{"formula": "In(TeO₃)I", "sg": "Cmm2", "xc": "ML-r2SCAN+rVV10", "electron effective mass [m_e]": 0.93}
{"formula": "K₄Hg₂PoSe", "sg": "R-3m", "xc": "ML-r2SCAN+rVV10", "electron effective mass [m_e]": 0.37}
{"formula": "Ga₂Te₃", "sg": "Fdd2", "xc": "ML-r2SCAN+rVV10", "electron effective mass [m_e]": 0.43}
{"formula": "C7H8S2O3", "sg": "Pnma", "xc": "ML-r2SCAN+rVV10", "electron effective mass [m_e]": 5.0}